Approximate values from a learned model for real and hypothetical materials.

Calculations on Fm-3m Co2MnSi(110) on P4/mmm TiAlN2(001) [rock salt (100)] with ML-r²SCAN+rVV10 (remark: this method failed a lab check) yield a W_sep of 2.9 J/m². With ML-r²SCAN, we obtain for the Sc7Mg2(10-10) surface [#162] an electron work function of 3.3 eV. With ML-r²SCAN with HSE06's shift, we obtain for melt-quenched amorphous arsenic-antimony-tellurium-selenium (25 at.% As, 16 at.% Sb, 8 at.% Te and 51 at.% Se) (remark: a learned potential made the glass; this method failed a lab check) an estimated Tauc-plot optical bandgap of 1.3 eV. With ML-HSE, we obtain for Gd7YGa8O24 [#198] an estimated VBM–CBM gap of 5.6 eV.